These calculated values have been blurred a little, so none is exact

At the approximate HSE06 level, a nearest-neighbor pair of Mg on the Hf site and substitutional In on the Hf sublattice in monoclinic HfO2 (P21/c) shows a transition level above valence band (-1/-3) of 1.87 eV.